Estimated by a model fitted to DFT

{"compound": "c-In2O3", "system": "Be_In substitution next to interstitial K", "method": "surrogate HSE06", "binding energy with pair and constituents neutral [eV]": 2.43}
{"compound": "alpha-quartz SiO2", "system": "Fe_Si substitutional defect and Ca substituting for Si side by side", "method": "ML-predicted HSE06", "binding energy for E_F pinned at mid-gap [eV]": -0.7}
{"compound": "α-Al2O3", "system": "Ag at an Al site next to Li on the Al site", "method": "estimated HSE06", "binding energy (positive if they attract) (Fermi level at mid-gap) [eV]": -1.57}
{"compound": "Hf0.5Zr0.5O2 in hafnia's polar orthorhombic form, with Hf and Zr in alternate (001) planes", "system": "1NN complex of a vacancy left by a missing Hf atom with Zr substituting for Hf", "method": "ML-estimated HSE06", "binding energy (positive if they attract) (Zr_Hf(0) + v_Hf(0) → Zr_Hf–v_Hf(0)) [eV]": 0.11}
{"compound": "diamond", "system": "interstitial H beside a Bi atom occupying a C site", "method": "surrogate HSE06", "binding energy for E_F pinned at the valence band's top [eV]": -0.24}
{"compound": "InGaZnO4", "space_group": "P2/m", "system": "first-neighbour pair formed by the O_i defect and substitutional Mn on the Ga site, an ordered alloy", "method": "ML-predicted HSE06", "energy gain upon Mn_Ga(+1) + O_i(0) → Mn_Ga–O_i(+1) [eV]": 0.37}
{"compound": "ZrSiO4", "space_group": "I41/amd", "system": "Ni on Si's site next to P on Si's site", "method": "ML-predicted HSE06", "association energy for Ni_Si(0) + P_Si(+1) → Ni_Si–P_Si(+1) [eV]": 0.16}
{"compound": "monoclinic HfO2", "system": "W substituting for Hf and an extra Cu atom between lattice sites on neighbouring sites", "method": "ML-predicted HSE06", "binding energy, neutral complex from neutral partners [eV]": 0.96}